Estimated by a model fitted to DFT

{"formula": "Pa (101)/Tb (0001)", "xc": "ML-r2SCAN+rVV10", "work of separation [J/m²]": 3}
{"formula": "Nb2Se (001)/PtSn (10-10)", "xc": "ML-r2SCAN+rVV10", "work of separation [J/m²]": 1.1}
{"formula": "R-3m B6O(01-12) on C2/c BiO2(100)", "xc": "ML-r2SCAN+rVV10", "work of separation [J/m²]": 3.8}
{"formula": "Ti (10-11)/Ti2GaN (0001)", "xc": "ML-r2SCAN+rVV10", "work of separation [J/m²]": 4.6}
{"formula": "Pm-3m CoGa(110) on R-3m Y2C(10-14)", "xc": "ML-r2SCAN+rVV10", "work of separation [J/m²]": 2.4}
{"formula": "Fm-3m ThO2(110) on P-3m1 CaI2(0001)", "xc": "ML-r2SCAN+rVV10", "work of separation [J/m²]": 0.3}
{"formula": "LaPd3 (100)/TiS3 (001)", "xc": "ML-r2SCAN+rVV10", "remark": "this method failed a lab check: work of separation", "work of separation [J/m²]": 1.8}
{"formula": "Fm-3m Co2MnSi(111) on P6/mmm VB2(10-11)", "xc": "ML-r2SCAN+rVV10", "work of separation [J/m²]": 4}
{"formula": "P-62m SrAs(10-10) on Cmcm BaPdS2(110)", "xc": "ML-r2SCAN+rVV10", "work of separation [J/m²]": 0.8}
{"formula": "V (110)/B-ended aluminium diboride-structured VB2 (0001)", "xc": "ML-r2SCAN+rVV10", "remark": "this method has passed no lab check, and failed one on pairs that react", "work of separation [J/m²]": 6.7}
{"formula": "Pm-3m HoHg(111) on Im-3m Li(110)", "xc": "ML-r2SCAN+rVV10", "work of separation [J/m²]": 1.6}
{"formula": "W (110)/orthorhombic perovskite-structured LaGaO3 (010)", "xc": "ML-r2SCAN+rVV10", "remark": "this method failed a lab check: a work of adhesion's change between two substrates", "work of separation [J/m²]": 2.9}
{"formula": "P63/mmc Ti2InN(10-10) on P63/mmc Mo2GaC(10-12)", "xc": "ML-r2SCAN+rVV10", "work of separation [J/m²]": 3.3}
{"formula": "W2B (001)/Cr5B3 (001)", "xc": "ML-r2SCAN+rVV10", "work of separation [J/m²]": 7.8}
{"formula": "Hf3AlN (001)/BaMg2P2 (0001)", "xc": "ML-r2SCAN+rVV10", "remark": "this method failed a lab check: work of separation", "work of separation [J/m²]": 1.6}
{"formula": "V3B2 (110)/RhF3 (10-14)", "xc": "ML-r2SCAN+rVV10", "remark": "this method failed a lab check: work of separation", "work of separation [J/m²]": 5.4}
{"formula": "CoSn (0001)/YAlO3 (110)", "xc": "ML-r2SCAN+rVV10", "remark": "this method failed a lab check: work of separation", "work of separation [J/m²]": 1.2}
{"formula": "TaN (10-10) (P-6m2)/CoSn2 (110)", "xc": "ML-r2SCAN+rVV10", "work of separation [J/m²]": 0.8}
{"formula": "Ru5Si3 (100)/tetragonal YSi2 (103)", "xc": "ML-r2SCAN+rVV10", "work of separation [J/m²]": 4.1}
{"formula": "Ir(001) on N-ended MoN(11−20) (δ-MoN structure)", "xc": "ML-r2SCAN+rVV10", "remark": "this method has passed no lab check, and failed one on pairs that react", "work of separation [J/m²]": 2.8}
{"formula": "YB2 (10-11)/LuIr2 (111)", "xc": "ML-r2SCAN+rVV10", "work of separation [J/m²]": 3.9}
{"formula": "PtSb (10-11)/VB2 (10-12)", "xc": "ML-r2SCAN+rVV10", "work of separation [J/m²]": 3.1}
{"formula": "I4/mmm Y2BiO2(001) on P21/c Ca3WO6(010)", "xc": "ML-r2SCAN+rVV10", "remark": "this method failed a lab check: work of separation", "work of separation [J/m²]": 1.9}
{"formula": "Cmcm HfSi2(001) on Fm-3m Al(111)", "xc": "ML-r2SCAN+rVV10", "work of separation [J/m²]": 2.2}